Estimated by a model fitted to DFT

compound; functional; remark; work of separation W_sep [J m⁻²]
NdHg(110)/aluminum(100) interface; estimated r2SCAN+rVV10; -; 1.95
tellurium(101̄0)/ScAl₃C₃(0001) interface; estimated r2SCAN+rVV10; -; 1.75
MgMoN₂(101̄2)/monoclinic alumina(100) interface; estimated r2SCAN+rVV10; -; 0.95
NbPd₃(112)/yttrium hexaboride (111) interface; estimated r2SCAN+rVV10; -; 3.4
copper(001) deposited on Ga-terminated Ti₂GaC(0001); estimated r2SCAN+rVV10; this method has passed no lab check, and failed one on pairs that react; 3.19
VIr₃(100)/bismuth iridate (100) interface; estimated r2SCAN+rVV10; -; 3.39
indium(101)/potassium chloride (100) interface; estimated r2SCAN+rVV10; this method failed a lab check: work of separation; 0.24
HgCdTe₂(112) [zincblende (110)]/yttrium borate (100) interface; estimated r2SCAN+rVV10; -; 0.79
aluminum(111)/ilmenite-type calcium stannate (0001) interface; estimated r2SCAN+rVV10; this method failed a lab check: work of separation; 0.64
zirconium trialuminide (001)/holmium nitride (100) interface; estimated r2SCAN+rVV10; this method failed a lab check: work of separation; 1.73
NbRuSb(110)/thorium(IV) phosphide (110) interface; estimated r2SCAN+rVV10; -; 2.32
R-3m PdCoO2(0001) on Fm-3m SnF3(111); estimated r2SCAN+rVV10; this method failed a lab check: work of separation; 1.62